Estimates, from a fitted model

entry: HoO₂ (Fm3̄m, No. 225) | ML-estimated lattice constant a | 4.759 Å
entry: HfNF (R3̄m, No. 166) | ML-estimated lattice constant a | 3.952 Å
entry: YNbO₂ (P6₃/mmc, No. 194) | ML-estimated lattice constant a | 3.718 Å
entry: Sr₂FeMo₀.₂W₀.₈O₆ (Fm3̄m, No. 225) | ML-estimated lattice constant a | 8.23 Å
entry: Cs3Re3S4Br4 (Fm-3m) | ML-estimated lattice constant a | 12.27 Å
entry: SmGaSc4 (Fd-3m) | ML-estimated lattice constant a | 7.50 Å
entry: Ti0.92Zr0.08C (Fm-3m) | ML-estimated lattice constant a | 4.690 Å